| Formula | Space group | System | Method | Remark | Result |
|---|---|---|---|---|---|
| amorphous Hf$_{20.3}$Ta$_{10.3}$Te$_{2.7}$O$_{56.7}$N$_{10}$ | - | - | ML-r²SCAN+rVV10 | a learned potential made the glass | modulus of elasticity in tension 133 GPa |
| amorphous Sr$_{23.6}$Si$_{18.3}$Sc$_{2.7}$O$_{37.7}$N$_{17.7}$ | - | - | ML-DFT-r2SCAN | a learned potential made the glass | energy of formation (E$_{form}$) -2.52 eV/atom |
| ScPaSe$_4$ | #166 | - | ML-r²SCANh | without LO-TO splitting | ω$_{max}$(Γ) 237 cm^-1 |
| Ga$_{0.0625}$Al$_{0.9375}$Sb/InP$_{0.875}$As$_{0.125}$ heterostructure, (001) orientation, at the in-plane lattice constant of In$_{0.0625}$Al$_{0.9375}$Sb | - | - | ML-HSE06 with spin–orbit coupling | this method failed a lab check | valence band step from InAs$_{0.125}$P$_{0.875}$ to Al$_{0.9375}$Ga$_{0.0625}$Sb 0.29 eV |
| Sc2ZrBC3 | P4/mmm | - | ML-DFT-r2SCAN | - | compression modulus 170 GPa |
| Pb$_3$Pa$_8$Bi$_5$Te$_{24}$ | #8 | (001) face | ML-RPBE | - | energy of adsorption of COOH (GGA-RPBE) -0.20 eV |
| LaScO$_3$(001) on a LiBr(110) substrate, lattice match 2 | - | - | ML-r²SCAN+rVV10 | this method failed a lab check | work of separation 1.15 J m-2 |
| Cs$_2$Ce$_2$SnSe$_6$ | #12 | (001) face | ML-r²SCAN+rVV10 | - | γ$_{surf}$ 0.28 J m-2 |
| a-Al$_2$O$_3$–crystalline Nb$_3$TiN$_4$ interface | - | - | ML-DFT-r2SCAN | a learned potential made the glass | unrelaxed W$_{sep}$ 1.22 J m-2 |
| Ba$_3$Pt | #62 | (010) face | ML-DFT-r2SCAN | - | work function φ 2.25 eV |
| Cu2ZnSnS4 | I-42m | Co on Cu's site, in the growth that favours it most | ML-r²SCAN with HSE06 band edges | further charges may be stable | defect formation energy at mid-gap 0.36 eV |
| Pb$_3$SnMn$_4$ | #221 | (110) face | ML-DFT-r2SCAN | - | r2SCAN E$_{ad}$(CH$_3$) 0.58 eV |
| Al$_{0.3125}$In$_{0.6875}$P/Ga$_{0.3125}$In$_{0.6875}$P heterostructure, (001) orientation, at the in-plane lattice constant of GaAs | - | - | ML-HSE06 with spin–orbit coupling | this method failed a lab check | valence band step from In$_{0.6875}$Ga$_{0.3125}$P to In$_{0.6875}$Al$_{0.3125}$P -0.15 eV |
| amorphous GeAsTe (atomic ratio Ge:As:Te = 37:11:52) | - | - | an ML model of a learned potential | - | volumetric mass density 5.28 g/cm3 |
| C$_{20}$H$_{12}$F$_4$As$_2$ | #7 | - | ML-r²SCAN+rVV10 | - | electron effective mass 3.6 m_0 |
| cubic LaAlO$_3$(110)/SnO$_2$(100) heterojunction, lattice match 3 | - | - | ML-r²SCAN+rVV10 with HSE06 band edges | - | valence band step from SnO$_2$ to LaAlO$_3$ 0.48 eV |
| amorphous SiO2/HfO2 with an oxide layer of 75% Mo and 25% Ce | - | - | ML-DFT-r2SCAN | a learned potential made the glass; this method failed a lab check; the HfO2 is largely crystalline | shift in threshold voltage -0.395 V |
| Ti$_3$MoMn$_4$ | #20 | (110) face | ML-r²SCAN+rVV10 | - | γ$_{surf}$ 2.47 J m-2 |
| 3C-SiC(110)/Zr$_6$FeAl$_2$ interface | - | - | ML-r²SCAN with HSE06 band edges | this method failed a lab check | n-type Schottky barrier height 0.42 eV |
| Ca$_2$MgCu$_2$ | #127 | (101) face | ML-r²SCAN+rVV10 | - | work function φ 2.98 eV |
| Sr2GaTaO6 | R-3m | - | ML-DFT-r2SCAN | - | low-frequency dielectric constant 36.9 |
| Gd$_3$PtO | #221 | - | ML-DFT-PBEsol | - | electron-phonon resistivity at 300 K 68 micro-ohm cm |
| V$_2$Sr$_2$O$_7$ | #227 | (110) face | ML-r²SCAN+rVV10 | - | IP 4.98 eV |
| AuAl$_2$(111)/MoTe$_2$ monolayer contact | - | - | ML-r²SCAN+rVV10 with HSE06 band edges | this method failed a lab check | n-type Schottky barrier height 0.54 eV |
| Cd2Ge2AsP3 | C2 | - | ML-r²SCANh | without LO-TO splitting | ω$_{max}$(Γ) 376 cm^-1 |
| Pb$_3$Hf$_2$O$_9$F$_2$ | #15 | - | ML-r²SCAN+rVV10, without spin-orbit coupling, over all directions | - | electron effective mass 0.36 m_0 |
| HfN(100)/MoSi$_2$N$_4$ monolayer contact | - | - | ML-r²SCAN+rVV10 with HSE06 band edges | this method failed a lab check | n-type Schottky barrier height -0.15 eV |
| SrCuMg(PO4)2 | P-1 | - | ML-r²SCAN+U | - | estimated E$_{gap}$ 2.51 eV |
| Cs2KTb3F12 | R-3m | - | ML-DFT-r2SCAN | - | effective mass of a hole (m*$_h$) 15.8 m_0 |
| La$_3$Ni$_{14}$As$_9$P$_8$ | #129 | - | ML-DFT-r2SCAN | - | plasma energy 3.04 eV |
| Cs$_4$TiSiAs$_4$ | #23 | Au dopant on an As site | ML-r²SCAN with HSE06 band edges | further charges may be stable | trap level E$_t$ − E$_v$ (+/0) 0.29 eV |
| Ag$_2$MgSiSe$_4$ | #31 | Al dopant on a Mg site, under the most favorable growth conditions for the defect | ML-r²SCAN+rVV10 with HSE06 band edges | further charges may be stable | defect formation energy at mid-gap 0.78 eV |